Surrogate-model predictions for known or invented materials

We ran ML-DFT-r2SCAN on Au2 Ga3 Sr1 (Cmcm, no. 63) and found that its ε2^inter(2 eV) is 28.4. We ran ML-DFT-r2SCAN on Ni1 Si2 Sn1 (P4/mmm, no. 123) and found that its ε2^inter(0.5 eV) is 62.